Formula, Symmetry, System, Theory, Remark, Result
ordered Ga₀.₅Al₁.₅O₃, "C2/m, no. 12", (1 1 1̄) face, ML-DFT-r2SCAN, -, surface formation energy 1.25 J m⁻²
GaLa₂Si₃, "Pmm2, no. 25", (1 1 0) face, ML-DFT-r2SCAN, -, surface formation energy 0.79 J m⁻²
amorphous Pt72Si28 at 2.266 g/cm³, -, -, ML-r2SCAN+rVV10, a learned potential made the glass, E 109 GPa
Mg₂SSe₂Zn, "Cmc2₁, no. 36", "Al incorporated on the Mg sublattice (AlMg), in the growth that favours it most", ML-r2SCAN with HSE06 band edges, further charges may be stable, defect formation energy at mid-gap -0.40 eV